formula, symmetry, functional, remark, result
Ca15Y15ZnAg3Au, P3m1, ML-r2SCAN meta-GGA, -, interband imaginary permittivity ε″ at 1 eV 31.8
NiSi2(111)/V(110) interface, -, ML-r2SCAN+rVV10, this method failed a lab check, "min(W_sep, 2γ_metal) 4.06 J/m2"